crystal & theory & remark & formation energy [eV/atom] \\
\hline
Ti–Y–O glass (29.6 at.% Ti, 4.4 at.% Y and 65.9 at.% O) & ML-r2SCAN+rVV10 & a learned potential made the glass & -3.40 \\
amorphous copper-tungsten-boron alloy (76 at.% Cu, 16 at.% W and 8 at.% B) & ML-DFT (r2SCAN) & a learned potential made the glass & 0.23 \\
amorphous cobalt-silicon (29 at.% Co and 71 at.% Si, 2.450 g/cm3) & ML-r2SCAN+rVV10 & a learned potential made the glass & 0.04 \\
a-B18.8Al11.9Si7.7O61.5 & ML-r2SCAN+rVV10 & a learned potential made the glass & -2.80 \\
amorphous Co55B19Nb26 & ML-DFT (r2SCAN) & a learned potential made the glass & -0.06 \\
amorphous Ga40In35Ta15Sn10 oxide & ML-r2SCAN+rVV10 & a learned potential made the glass & -2.10 \\
amorphous bismuth-cobalt-nitrogen-hydrogen (67 at.% Bi, 7 at.% Co, 14 at.% N and 12 at.% H, 2.412 g/cm3) & ML-r2SCAN+rVV10 & a learned potential made the glass & 0.12 \\
a-Si25La16O29.5N29.5 & ML-r2SCAN+rVV10 & a learned potential made the glass & -2.34 \\
amorphous yttrium-molybdenum-cobalt-silicon alloy (33 at.% Y, 28 at.% Mo, 18 at.% Co and 21 at.% Si) & ML-DFT (r2SCAN) & a learned potential made the glass & -0.16 \\
amorphous Ga17In5Te78 & ML-r2SCAN+rVV10 & a learned potential made the glass & -0.11 \\
a-Si24Al8Mg6.8Sr3.4O33N24.9 & ML-r2SCAN+rVV10 & a learned potential made the glass & -2.21 \\
amorphous germanium-antimony-selenium (51 at.% Ge, 5 at.% Sb and 44 at.% Se) & ML-r2SCAN+rVV10 & a learned potential made the glass & -0.07 \\
amorphous tin-arsenic-antimony-tellurium (9 at.% Sn, 41 at.% As, 17 at.% Sb and 33 at.% Te) & ML-r2SCAN+rVV10 & a learned potential made the glass & 0.06 \\
a-Mg18.8Zr18.4La2.8O59.9 & ML-r2SCAN+rVV10 & a learned potential made the glass & -3.37 \\
amorphous arsenic-tellurium-sulfur (5 at.% As, 30 at.% Te and 65 at.% S) & ML-r2SCAN+rVV10 & a learned potential made the glass & 0.12 \\
amorphous lutetium-nitrogen (87 at.% Lu and 13 at.% N, 2.335 g/cm3) & ML-r2SCAN+rVV10 & a learned potential made the glass & -0.37 \\